Output of a DFT surrogate for possibly hypothetical materials:

arsenic-phosphorus-tellurium-sulfur glass (15 at.% As, 11 at.% P, 26 at.% Te and 48 at.% S) / ML-r2SCAN meta-GGA (remark: a learned potential made the glass) / static dielectric constant: 14.0
junction between LaGa0.75Al0.25O3 and Pb0.5Sr0.5TiO3, coherently strained to (001)-oriented NdGaO3 / an ML model of a dielectric-dependent hybrid + spin-orbit coupling (remark: this method failed a lab check) / electron barrier from the first layer into the second: -2.23 eV
intermetallic Mg3ZnBi [P21/m] / ML-HSE06 hybrid DFT / estimated band gap: 0.00 eV
germanium-arsenic glass (64 at.% Ge and 36 at.% As) / ML-r2SCAN+rVV10 (remark: a learned potential made the glass) / formation energy: 0.12 eV/atom